# Values estimated by a neural network for real and hypothetical materials (not calculations)

Calculations on orthorhombic Ir6MgTa5 (space group Immm) with ML-r²SCAN yield a ρλ of 16 ×10⁻¹⁶ Ω m². With ML-HSE06, we obtain for a Sb-on-Ge substitution in tetragonal Cd2GeP4Si (space group I-4) (remark: further charges may be stable) a (0/-) CTL below the CBM of 0.3 eV. With ML-r2SCAN shifted to the HSE06 gap, we obtain for triclinic AgGa3Lu3NbO12 (space group P-1) a predicted optical absorption onset relative to Eg of 0.27 eV. Calculations on orthorhombic Cu2HgS4Sn (space group Pmn2_1) with ML-r²SCAN yield an AU of 0.3.